# Approximate values from a learned model

At the ML-r2SCAN meta-GGA level, La₄Zn₃Ga₃AgSn (P6₃mc) shows an ε2 at 1 eV excluding the intraband (Drude) term of 41. According to ML-r2SCAN+rVV10, RhVSb4 (Cm) has a longitudinal speed of sound of 4.6 km s⁻¹. According to ML-r2SCAN meta-GGA, Y2Pd3PtP4 (P-4m2) has a real permittivity ε′ at 633 nm of 2. At the ML-r2SCAN meta-GGA level, CoPdCu3Zn3 (R3m) shows a root-mean-square Fermi velocity of 6.7 ×10⁵ m/s. According to ML-r2SCAN meta-GGA, In2NbO5 (C2/c) has a ratio of bulk modulus to shear modulus of 2.5. According to ML-r2SCAN meta-GGA, ZnBe₃O₄ (R3m) has a speed of sound (transverse waves) of 5.2 km s⁻¹. According to ML-r2SCAN+rVV10, Tl₃Ce₂AlSe₆ (C2/m) has a largest principal value of ωp of 0.7 eV. At the ML-r2SCAN+rVV10 level, SmAgS₂ (P4₃2₁2) shows a F_vib including zero-point energy at 1000 K of -441 meV/atom. According to ML-r2SCAN+rVV10, TaW₂Se₄O₂ (R3m) has a DOS at EF of 0.25 per eV per atom. At the ML-r2SCAN+rVV10 shifted to the HSE06 gap level, C17H16IGeS3O2 (P21) shows an energy at which direct absorption first reaches 10 per micrometre of 2.5 eV. According to ML-r2SCAN with HSE06 band edges, a Li atom occupying a Zn lattice site in ZnO (zinc monoxide) (P6₃mc) (under the most favorable growth conditions for the defect) (remark: further charges may be stable) has an E_f(q = +1, EF = E_VBM) of 2.1 eV. At the ML-r2SCAN+U level, the (001) surface of SrMoO₃ (strontium molybdenum trioxide) (C222₁) (from the bulk band edges) shows an electron affinity of 3.0 eV. According to ML-r2SCAN+rVV10, LaAl₃Bi₄ (Cmmm) has an ε2 at 0.5 eV excluding the intraband (Drude) term of 43. According to ML-HSE06 hybrid DFT, HgCdRe₂O₈ (C2/m) has an electronic polarizability volume of 22 Å³ per formula unit. According to ML-HSE06 hybrid DFT, MgCoSn₂V₃(NbO₄)₆ (P1) has a predicted E_gap with SO coupling of 1.9 eV. According to ML-r2SCAN meta-GGA, SrRh₂Zn₉ (P6/mmm) has an ε2 at 0.75 eV excluding the intraband (Drude) term of 60.